These calculated values have been blurred a little, so none is exact

At the approximate HSE06 level, Sc on Hf's site next to Sr on Hf's site in HfO2 (Pca21) shows a defect-pair binding energy for Sc_Hf(0) + Sr_Hf(0) → Sc_Hf–Sr_Hf(0) of 0.48 eV. According to approximate HSE06, the Si_Al-Y_Al pair in α-Al2O3 has a (+1/-1) level measured from the valence band maximum of 6.55 eV. According to approximate HSE06, Al on Ge's site next to Ga on Ge's site in Ge-I has a binding energy (positive if they attract) (Fermi level at the conduction band's bottom) of -0.72 eV. According to approximate HSE06, interstitial Cu in silicon has a +1/0 thermodynamic level (from VBM) of 0.76 eV. At the approximate HSE06 level, a nearest-neighbor pair of an extra, interstitial C atom and Sc at a Si site in 4H-SiC shows a reaction energy gain for Sc_Si(-1) + C_i(+1) → Sc_Si–C_i(0) of 1.22 eV. According to approximate HSE06, Zn on Al's site next to Zn on Al's site in wurtzite AlN has a binding energy (positive if they attract) (between neutral defects) of 0 eV. At the approximate HSE06 level, a missing oxygen atom beside a titanium atom occupying a hafnium site in hafnon, HfSiO4 shows a transition level above valence band (0/-1) of 4.08 eV. At the approximate HSE06 level, a complex of Ta at a site normally held by Hf and N at a site normally held by O at nearest-neighbour separation in HfZrO4 (Pc) (an ordered alloy) shows a ε(-1/-2) − E_V of 5.51 eV.